Task: estimate the ML-r2SCAN shifted to the HSE06 gap + SOC result for the Rb-Pb compound RbPb (Cmce, #64).
Answer: optical anisotropy Δn in the long-wavelength limit 0.3

Task: estimate the ML-DD-r2SCANH with spin-orbit coupling result for HfGaWF13 (Pnma).
Answer: lowest direct band-to-band transition energy minus band gap in DD-r2SCANH 0.01 eV

Q: What does ML-r²SCAN give for CaY5Si9Ni (P4/mmm, #123)?
A: The ε2^inter(2 eV) is 19.

Q: What does ML-r²SCAN give for the Sr-Mg-Ga compound Sr3MgGa3 (I4mm, #107)?
A: The interconnect figure of merit ρλ is 28 ×10⁻¹⁶ Ω m².

Task: estimate the ML-r2SCAN+rVV10 result for the bismuth aluminum sulfide BiAl2S4 (P4/nnc, #126).
Answer: in-plane (ab) electron effective mass 4 m_e

Q: What does ML-r²SCAN give for Ca4La6MnAg6Rh (Cmcm)?
A: The luminous transmittance of a 10 nm thick film is 37 %.

Q: What does ML-r2SCAN+U and HSE06 give for BiCaO(PO4) (P21/c, #14)?
A: The position of the strongest infrared absorption band is 1028 cm⁻¹.

Q: What does ML-r2SCAN+rVV10 shifted to the HSE06 gap give for Zn21Te7H8Br20 (I-42d, #122)?
A: The V-number is 16.